ML estimates for possibly hypothetical materials (not calculations).

compound, method, remark, mean coordination of the cations
amorphous W60In23Ga10Ni7 oxide, ML-r2SCAN+rVV10, a learned potential made the glass, 5.1
"amorphous indium germanium tungsten oxide (Ge/(In+Ge+W) = 0.19, W/(In+Ge+W) = 0.14)", ML-r2SCAN+rVV10, a learned potential made the glass, 5.4
amorphous Zr73Ta27 oxide, ML-r2SCAN+rVV10, a learned potential made the glass, 6.4
amorphous Zn38La34Hf18Ge10 oxide, ML-r2SCAN+rVV10, a learned potential made the glass, 5.5
"amorphous hafnium niobium aluminum oxide (Nb/(Hf+Nb+Al) = 0.26, Al/(Hf+Nb+Al) = 0.12)", ML-r2SCAN+rVV10, a learned potential made the glass, 6.1
"a-HfAlON (20.4 at.% Hf, 18.8 at.% Al, 44.4 at.% O and 16.4 at.% N)", ML-r2SCAN+rVV10, a learned potential made the glass, 5.3
"a-WYLaZrON (16.8 at.% W, 8.7 at.% Y, 5.5 at.% La, 1.3 at.% Zr, 54.1 at.% O and 13.5 at.% N)", ML-r2SCAN+rVV10, a learned potential made the glass, 5.9
amorphous B59Co25Hf16 oxynitride with 22% N, ML-r2SCAN+rVV10, a learned potential made the glass, 4.0